Estimates, from a fitted model

Each compound, then its ML-estimated Debye temperature [K]
gadolinium magnesium selenide (Gd2MgSe4): 213
Ca3O6Y2: 509
Yb-Ru-Al compound Yb7.43RuAl5.57: 223
Ca3Si4Zr4: 377
Nb4Si20Ge (I4/m, No. 87): 614
Hf4Zn2O: 273
Dy-Ca compound Dy2Ca17: 208
Ce4GeRu: 172
BPd3S2: 229
thulium copper boride (TmCuB4): 630
HoAg4Mg: 235
gallium cobalt nitride (GaCo3N): 445
CeNbGe3: 294
SiCdSe3: 202
BiZnPO: 205
Lu-Mg-Ag compound LuMg4Ag: 274
europium cobalt antimonide (EuCo2Sb2): 227
gold hydride (AuH): 160
silver boride (AgB3): 539
Ta-Hf compound Ta0.18Hf0.82: 181
iron manganese cobalt germanide (Fe1.4Mn0.6CoGe) (F-43m, No. 216): 416
barium vanadium telluride (BaVTe3): 157
Cu2ErPb2TlO7: 273
nickel vanadium phosphide (NiV6P6): 600